Estimates from a network trained on simulations (not first-principles results)

ML-HSE run on Ti₂FeCo₃Ni₃Ge₂ [Pmmn, orthorhombic] finished: estimated energy gap = 0.00 eV
ML-r²SCAN run on lead orthosilicate [P2₁/c, monoclinic], neutral oxygen-site vacancy, μ_O at the O-rich limit finished: ΔEf = 4.58 eV
ML-r²SCAN run on FeMn₂Sn(101̄2) surface [P6₃/mmc, hexagonal] finished: surface energy = 1.21 J/m²
ML-r2SCAN with HSE06 band edges run on distorted perovskite calcium hafnium sulfide, phosphorus substitutional on sulfur, defect formation energy minimized over growth conditions (remark: further charges may be stable) finished: midgap formation energy = 1.50 eV
ML-r²SCAN run on SrNiIrZn [Pmmm] finished: heat of formation = -0.15 eV atom⁻¹
ML-HSE run on titania [I4₁/amd, tetragonal], vanadium substitutional on titanium (remark: further charges may be stable) finished: (+1/0) thermodynamic transition level above the valence band edge = 1.95 eV
ML-r2SCAN+rVV10 run on glassy Ge₀.₀₆Si₀.₄₇As₀.₂₉Te₀.₁₈ (remark: a learned potential made the glass) finished: elastic modulus = 49.0 GPa
ML-r2SCAN+rVV10 run on stack of two NbFeS₄ monolayers (remark: this method failed a lab check) finished: W_sep = 0.353 J/m²
ML-r2SCAN+rVV10 run on glassy Ge₀.₀₅Sb₀.₇₉Se₀.₁₆ (remark: a learned potential made the glass) finished: per-atom formation energy = 0.07 eV atom⁻¹
ML-r2SCAN+rVV10 run on monolayer ZrSe2 on Sb(01-12) finished: unrelaxed work of adhesion = 0.36 J/m²
ML-r²SCAN run on Ti₂AlC/CdSe (0001) contact finished: interface energy per unit area = -1.08 J/m²
ML-r2SCAN+rVV10 run on Ni (001) on a Nb-terminated NbB₂ (0001) (aluminium diboride type) substrate (remark: this method failed a lab check) finished: ideal work of separation = 5.61 J/m²
ML-r2SCAN+rVV10 run on In₄Bi₇As₈AuS₃₀ [P1, triclinic] finished: hole mass = 3.02 m0
ML-r²SCAN run on Ti₆Rh₅Cu(010) surface [Immm, orthorhombic] finished: E_vac − EF = 4.22 eV
an ML model of a learned potential run on glassy Sb₀.₂₃Te₀.₇₇ finished: density = 6.09 g/cm^3
ML-r2SCAN and r2SCAN+rVV10 run on copper barium tin sulfide [P3₁21, trigonal] finished: static dielectric constant κ = 11.4
ML-r2SCAN with HSE06's shift run on glassy Al₀.₇Mg₀.₂₄Ti₀.₀₆O₁.₄₁ (remark: a learned potential made the glass; this method failed a lab check) finished: estimated E_Tauc = 4.48 eV
ML-r²SCAN run on RbLiSe₂O₇ [P1, triclinic] finished: static dielectric constant κ = 5.81
ML-r2SCAN+rVV10 run on glassy aluminum silicon hafnium oxynitride (Si/(Al+Si+Hf) = 0.25, Hf/(Al+Si+Hf) = 0.17, N/(N+O) = 0.28) (remark: a learned potential made the glass) finished: density = 4.40 g/cm^3
ML-HSE run on silver metaborate(101̄4) surface [R3c, rhombohedral], from the bulk band edges finished: E_vac − E_VBM = 6.58 eV
ML-r2SCAN with HSE06 band edges run on CaMg₈Hg₃S₁₂ [P1, triclinic], aluminum substitutional on magnesium, defect formation energy minimized over growth conditions (remark: further charges may be stable) finished: midgap formation energy = -0.26 eV
ML-r2SCAN+rVV10 run on In₂₄RhAs₇Se₄₈ [P1, triclinic] finished: bulk modulus = 24.9 GPa
ML-r2SCAN+U and HSE06 run on Na₃SrMg₂MnMo₃O₁₂ [P1̄, triclinic] finished: high-frequency dielectric constant = 4.66
ML-GGA-PBEsol run on Fe₂Au(010) surface [Pnma, orthorhombic] finished: E_vac − EF = 4.77 eV